Estimated by a model fitted to DFT

Task: estimate the ML-estimated r2SCAN+rVV10 result for TiN(001) on B-ended ReB2(0001) (rhenium diboride structure) (remark: this method has passed no lab check, and failed one on pairs that react).
Answer: work of separation 1.9 J/m²